## amorphous Sn61Al33Ga6 oxide
ML-r2SCAN+rVV10 results
remark: a learned potential made the glass
Young's modulus: 143 GPa

## IrNb36Si23 in Pmm2, orthorhombic, (101)-oriented surface
ML-r2SCAN meta-GGA results
surface energy: 2.32 J/m2

## BiMg6SbN2 in Fm-3m, cubic
ML-r2SCAN+rVV10 results
energy of formation: -0.63 eV/atom

## CaSrH4 in P2/m, monoclinic
ML-r2SCAN+rVV10 results
mean electron mass: 0.57 m_e

## NbCrSc2 in P4/mmm, tetragonal, (100)-oriented surface
ML-r2SCAN meta-GGA results
surface energy: 1.43 J/m2

## Sr7W4O19 in C2/m
ML-r2SCANh results
electronic permittivity: 4.06

## Sn3Te3As4P2 in I4/mmm, tetragonal
ML-r2SCAN meta-GGA results
bulk modulus: 48.1 GPa

## GeNiSe in P213, (210) surface
ML-RPBE results
adsorption energy of OH by RPBE: 0.07 eV